Rough figures, taken from calculations and perturbed at random.

This section concerns a Σ13(320) CSL boundary in W whose spacious atomic site and crowded atomic site are both vacant, whose segregation energy per defect in approximate r²SCAN is -3.35 eV.
Checked the approximate r²SCAN segregation energy per defect for a (10-14) grain boundary in Ru, second form, with S in hole 3 and got -3.1 eV.
We consider a Σ3(112) grain boundary in W with Si for its tight atom, for which the approximate HSE06 (Ansatz, on a learned potential's structure, mesh ang: 24) segregation energy per defect is -0.1 eV.
For the Σ17(334) Mo GB with S_i (site 1) + S_i (site 3), the approximate r²SCAN segregation energy per defect is -2.33 eV.
Q: What is the approximate r²SCAN (Ansatz, on a learned potential's structure, mesh ang: 32) segregation energy per defect for a Σ19(116) boundary in tungsten with chlorine replacing the host atom at the spacious site? A: -3.2 eV.
In this work, the segregation energy per defect for the Cu Σ13(510) GB (structure 2) with two vacancies (one at the loose site, one at the tight site) at the approximate LDA (VASP, on a learned potential's structure) level is about -0.51 eV.
Next is a Σ11(113) grain boundary in Rh with B in hole 1 and H in hole 2, where approximate r²SCAN puts the segregation energy per defect at about -0.61 eV.
Evaluating the segregation energy per defect for Cu Σ5(210) GB + S_i (site 1, ×5 cell) with approximate r²SCAN gives about -0.68 eV.
For a (10-13) grain boundary in Ru with S for its roomy atom and S for its tight atom, in a 2-fold cell, approximate r²SCAN gives the segregation energy per defect as -1.08 eV.
The approximate r²SCAN result for the segregation energy per defect of the Mo Σ11(332) GB with O substituted at its most open site and S at its most compressed site is -1.9 eV.
Next is a Σ11(113) grain boundary in rhodium with hydrogen occupying interstitial position 1, where approximate HSE06 (VASP, on a learned potential's structure, coarse mesh) puts the segregation energy per defect at about -0.6 eV.
